Learned estimates of DFT results for possibly hypothetical materials (not calculations)

When a neutral B vacancy in BAlO2 [P63/mmc] (B-rich) is calculated with ML-r2SCAN, the formation energy is 0.86 eV. We ran ML-r2SCAN on a neutral Ir vacancy in ZrIrSn [P-62c] (Ir-rich) and found that its formation energy is 2.22 eV. We ran ML-r2SCAN on a Vac_Ag× center in Ag2CS3 [P21/m, no. 11] (Ag-rich regime) and found that its formation energy is 0.42 eV. When a Vac_N× center in SrWN3 [P1, no. 1] (N-rich regime) is calculated with ML-r2SCAN, the formation energy is 0.41 eV. We ran ML-r2SCAN on a neutral Cl vacancy in LuCl4 [Pnma] (Cl-rich) and found that its formation energy is 0.87 eV. We ran ML-r2SCAN+rVV10 on a Vac_S× center in Pr4CuS3 [R-3m, no. 166] (S-rich regime) and found that its formation energy is 5.02 eV. We ran ML-r2SCAN+rVV10 on a neutral S vacancy in MgZn4S5 [Imm2] (S-rich) and found that its formation energy is 4.06 eV. When a neutral Nb vacancy in Nb4Fe2C [Fd-3m] (Nb-rich) is calculated with ML-r2SCAN, the formation energy is 3.18 eV.